Machine-learning estimates, not calculations

{"formula": "ErAs (100) [Fm3̄m] on a ZrRh₃ (100) [Pm3̄m] substrate", "xc": "ML-r2SCAN+rVV10", "work of separation [J/m²]": 3.69}
{"formula": "LiPb (011̄2) [R3̄m] on an AlF₃ (011̄2) [R3̄c] substrate", "xc": "ML-r2SCAN+rVV10", "remark": "this method failed a lab check: work of separation", "work of separation [J/m²]": 0.68}
{"formula": "CuInS₂ (110) [I4̄2d] on an AlInP₂ (100) [P4̄m2] [zincblende (110)] substrate", "xc": "ML-r2SCAN+rVV10", "work of separation [J/m²]": 1.75}
{"formula": "Pm-3m LaSn3(110) on P63/mmc Zr(0001)", "xc": "ML-r2SCAN+rVV10", "work of separation [J/m²]": 2.67}
{"formula": "BaCO₃ (101) [Pnma] on a BaO₂ (001) [I4/mmm] substrate", "xc": "ML-r2SCAN+rVV10", "work of separation [J/m²]": 0.42}
{"formula": "I41/amd TaBO4(110) on Pnma BeAl2O4(100)", "xc": "ML-r2SCAN+rVV10", "work of separation [J/m²]": 1.19}
{"formula": "SnF₄ (001) [I4/mmm] on a CdS (110) [F4̄3m] substrate", "xc": "ML-r2SCAN+rVV10", "work of separation [J/m²]": 0.31}
{"formula": "Sr (101̄1) [P6₃/mmc] on a TaN (101̄0) [P6̄m2] substrate", "xc": "ML-r2SCAN+rVV10", "work of separation [J/m²]": 1.97}
{"formula": "ScAl₃ (100) [Pm3̄m] on a BN (0001) [P6₃/mmc] substrate", "xc": "ML-r2SCAN+rVV10", "remark": "this method failed a lab check: work of separation", "work of separation [J/m²]": 0.34}
{"formula": "Th (111) [Fm3̄m] on a Th₂N₂Te (101) [I4/mmm] substrate", "xc": "ML-r2SCAN+rVV10", "remark": "this method failed a lab check: work of separation", "work of separation [J/m²]": 1.45}
{"formula": "WP₂ (010) [Cmc2₁] on an AuSn₄ (010) [Ccce] substrate", "xc": "ML-r2SCAN+rVV10", "work of separation [J/m²]": 0.86}
{"formula": "Na₂Se (110) [Fm3̄m] on a LaAlO₃ (110) [Pm3̄m] substrate", "xc": "ML-r2SCAN+rVV10", "work of separation [J/m²]": 0.66}
{"formula": "Be (0001) [P6₃/mmc] on a Pb₃O₄ (110) [Pbam] substrate", "xc": "ML-r2SCAN+rVV10", "remark": "this method failed a lab check: work of separation", "work of separation [J/m²]": 0.88}
{"formula": "NbIr₃ (111) [Pm3̄m] on a MgCl₂ (0001) [P3̄m1] substrate", "xc": "ML-r2SCAN+rVV10", "remark": "this method failed a lab check: work of separation", "work of separation [J/m²]": 0.35}
{"formula": "Li (110) [Im3̄m] on a SrAl₄O₇ (110) [C2/c] substrate", "xc": "ML-r2SCAN+rVV10", "remark": "this method failed a lab check: work of separation", "work of separation [J/m²]": 1.76}
{"formula": "SrTl (100) [Pm3̄m] on a Cu (111) [Fm3̄m] substrate", "xc": "ML-r2SCAN+rVV10", "work of separation [J/m²]": 1.97}
{"formula": "Ti (101̄0) [P6₃/mmc] on a HoHg (100) [Pm3̄m] substrate", "xc": "ML-r2SCAN+rVV10", "work of separation [J/m²]": 3.08}
{"formula": "MgB₂ (0001) [P6/mmm] on a ThCu₂P₂ (0001) [P3̄m1] substrate", "xc": "ML-r2SCAN+rVV10", "remark": "this method failed a lab check: work of separation", "work of separation [J/m²]": 2.07}
{"formula": "P-3m1 La2O2Se(0001) on Fm-3m SrF2(111)", "xc": "ML-r2SCAN+rVV10", "work of separation [J/m²]": 1.31}
{"formula": "Au(001) on Ti2N(111) (anti-rutile structure)", "xc": "ML-r2SCAN+rVV10", "remark": "this method has passed no lab check, and failed one on pairs that react", "work of separation [J/m²]": 2.86}
{"formula": "SnTe (110) [Fm3̄m] on a ScAuSn (110) [F4̄3m] substrate", "xc": "ML-r2SCAN+rVV10", "work of separation [J/m²]": 1.61}
{"formula": "Ga (111) [Cmce] on a Te₂O₅ (101̄) [P2₁] substrate", "xc": "ML-r2SCAN+rVV10", "remark": "this method failed a lab check: work of separation", "work of separation [J/m²]": 1.95}
{"formula": "Be (0001) [P6₃/mmc] on a CuGaSe₂ (110) [I4̄2d] substrate", "xc": "ML-r2SCAN+rVV10", "remark": "this method failed a lab check: work of separation", "work of separation [J/m²]": 0.9}
{"formula": "Pb (111) [Fm3̄m] on a PdCu₃ (100) [Pm3̄m] substrate", "xc": "ML-r2SCAN+rVV10", "work of separation [J/m²]": 2.29}
{"formula": "Sn (110) [I4₁/amd] on a CsICl₂ (123̄2) [R3̄m] substrate", "xc": "ML-r2SCAN+rVV10", "remark": "this method failed a lab check: work of separation", "work of separation [J/m²]": 0.26}
{"formula": "Sr₂ZnN₂ (001) [I4/mmm] on a CaZnF₄ (112) [I4₁/a] substrate", "xc": "ML-r2SCAN+rVV10", "work of separation [J/m²]": 0.7}
{"formula": "Ti₂O (0001) [P3̄m1] on a MgMoN₂ (101̄0) [P6₃/mmc] substrate", "xc": "ML-r2SCAN+rVV10", "remark": "this method failed a lab check: work of separation", "work of separation [J/m²]": 2.82}
{"formula": "Tc (101̄0) [P6₃/mmc] on a Fe (100) [Im3̄m] substrate", "xc": "ML-r2SCAN+rVV10", "work of separation [J/m²]": 4.77}
{"formula": "LaPt₂ (100) [Fd3̄m] on a TbMg (110) [Pm3̄m] substrate", "xc": "ML-r2SCAN+rVV10", "work of separation [J/m²]": 2.57}
{"formula": "MoSi₂ (101) [I4/mmm] on a TaRu (111) [P4/mmm] substrate", "xc": "ML-r2SCAN+rVV10", "work of separation [J/m²]": 4.5}
{"formula": "I4/mmm TiAl3(112) on Fm-3m La(111)", "xc": "ML-r2SCAN+rVV10", "work of separation [J/m²]": 2.21}
{"formula": "Zr₂InN (0001) [P6₃/mmc] on an IrO₂ (101) [P4₂/mnm] substrate", "xc": "ML-r2SCAN+rVV10", "work of separation [J/m²]": 6.27}